Learned estimates of DFT results for real and hypothetical materials

When HfMo2O8 (space group Pmn21, No. 31) is calculated with ML-r²SCAN, the me* (DOS) is 1.38 mₑ.

When MgSnSe2 (space group R-3m, No. 166) is calculated with ML-r²SCAN, the me* (DOS) is 0.39 mₑ.

We ran ML-r²SCAN on La2W4SO14 (space group P-1) and found that its me* (DOS) is 7.1 mₑ.

We ran ML-r²SCAN on Cu2HgSiAsTe3 (space group Cm, No. 8) and found that its me* (DOS) is 0.35 mₑ.

When Rb2VF5 (space group P4/mmm, No. 123) is calculated with ML-r2SCAN+U, the me* (DOS) is 24.2 mₑ.

When Ba3SnI8 (space group I4/mmm, No. 139) is calculated with ML-r2SCAN+rVV10, the me* (DOS) is 1.31 mₑ.

When CsCuNb2O8 (space group P-3m1, No. 164) is calculated with ML-r²SCAN, the me* (DOS) is 12.2 mₑ.

When C2H4CaN5O5 (space group Cc, No. 9) is calculated with ML-r2SCAN+rVV10, the me* (DOS) is 13.0 mₑ.

When CsSbSe2 (space group P-1) is calculated with ML-r2SCAN+rVV10, the me* (DOS) is 1.83 mₑ.

We ran ML-r2SCAN+U on Sr2CuZnCr2F14 (space group C2/c, No. 15) and found that its me* (DOS) is 20.5 mₑ.

When Ba2InSe4 (space group P-1, No. 2) is calculated with ML-r2SCAN+rVV10, the me* (DOS) is 1.81 mₑ.

We ran ML-r²SCAN on Sr4Np2Si2N9 (space group P2/c, No. 13) and found that its me* (DOS) is 6.7 mₑ.

We ran ML-r2SCAN+rVV10 on CuPS4 (space group C2/c) and found that its me* (DOS) is 3.5 mₑ.

When Y7GaCl12 (space group R-3, No. 148) is calculated with ML-r2SCAN+rVV10, the me* (DOS) is 3.2 mₑ.

When ZrH7FCuBr2O6 (space group Pnma) is calculated with ML-r2SCAN+rVV10, the me* (DOS) is 16.5 mₑ.

When Tl2BeI4 (space group P21/m, No. 11) is calculated with ML-r2SCAN+rVV10, the me* (DOS) is 0.79 mₑ.

We ran ML-r²SCAN on Na6Mg2(CO3)4(TeO4) (space group Fd-3, No. 203) and found that its me* (DOS) is 1.85 mₑ.

We ran ML-r2SCAN+rVV10 on HgFePSe (space group R3m, No. 160) and found that its me* (DOS) is 2.7 mₑ.

When Rb6Li3In3Sb4As2 (space group Cm, No. 8) is calculated with ML-r2SCAN+rVV10, the me* (DOS) is 0.218 mₑ.

When Mg3Ga2S6 (space group R3) is calculated with ML-r²SCAN, the me* (DOS) is 0.31 mₑ.

We ran ML-r²SCAN on Sr2SnGeP4 (space group I-4, No. 82) and found that its me* (DOS) is 1.35 mₑ.

When Tl8HfS6 (space group R-3, No. 148) is calculated with ML-r2SCAN+rVV10, the me* (DOS) is 1.04 mₑ.

We ran ML-r2SCAN+rVV10 on Cs2TiZn4Pb3Se10 (space group Pca21) and found that its me* (DOS) is 3.0 mₑ.

We ran ML-r2SCAN+U on RaSrLi2Eu2Cl12 (space group P-31c, No. 163) and found that its me* (DOS) is 11.4 mₑ.

We ran ML-r2SCAN+rVV10 on Na2KBr3 (space group Immm) and found that its me* (DOS) is 0.35 mₑ.

When K2SeO3 (space group P63/mmc, No. 194) is calculated with ML-r²SCAN, the me* (DOS) is 3.4 mₑ.

We ran ML-r2SCAN+rVV10 on C6F16N2O6P2Pb (space group C2/c, No. 15) and found that its me* (DOS) is 15.8 mₑ.

We ran ML-r²SCAN on BaTa2O6 (space group P-31m, No. 162) and found that its me* (DOS) is 6.4 mₑ.

We ran ML-r2SCAN+rVV10 on CsCu2AuSe2 (space group C2/m, No. 12) and found that its me* (DOS) is 0.83 mₑ.

We ran ML-r²SCAN on ThHfZr4Ge2O16 (space group P-421m, No. 113) and found that its me* (DOS) is 4.5 mₑ.

We ran ML-r2SCAN+rVV10 on RbCaAsS4 (space group P21/m, No. 11) and found that its me* (DOS) is 1.24 mₑ.

When SrGeF6 (space group Fm-3m, No. 225) is calculated with ML-r²SCAN, the me* (DOS) is 0.66 mₑ.